Compound & Symmetry & Case & Method & E$_{f}$ [eV] \\
\hline
LuGaSiNi & P4/nmm, No. 129 & neutral vacancy on the Ni sublattice, at the Ni-rich extreme & ML-r²SCAN & 1.58 \\
Mg$_{3}$GeO$_{6}$ & R-3, No. 148 & neutral vacancy on the O sublattice, at the O-rich extreme & ML-r²SCAN & 0.84 \\